MnHgW₄Se₈ (P4₂/m, no. 84), 300 K
functional: ML-r2SCAN meta-GGA
median τph (heat carriers): 16.7 ps

Sr3Tb2DyAg3Se9 (P21/m), at 300 K
functional: ML-r2SCAN meta-GGA
median τph (heat carriers): 8.8 ps

Fe2MoO6 (C2), at 300 K
functional: ML-r2SCAN+U
median τph (heat carriers): 5.3 ps

BaAgBiTe3 (P21/m), at 300 K
functional: ML-r2SCAN+rVV10
median τph (heat carriers): 14.0 ps